Importantly, the ML-estimated work function Φ of N0.985P0.015 is 4.9 electron volts.